Estimates, from a fitted model

Columns: ML-estimated direct bandgap [eV]; ML-estimated highest phonon frequency ω_max [cm⁻¹]; ML-estimated polycrystalline bulk modulus [GPa]; ML-estimated melting temperature [K]
KAlCuAs₂, 1.26 356 36 1211
Ba₀.₃₂Sr₀.₆₈TiO₃, 3.74 663 150 2045
Si₂S₃, 3.52 644 19 936
In₆SnS₁₀, 2.44 346 51 1177
F-43m GaBi0.07P0.93, 1.93 376 80 1412
BTeBr, 2.92 907 14 630
SnSe₀.₁₆S₀.₈₄, 1.16 271 36 1044
YPrO₃, 6.06 599 150 2425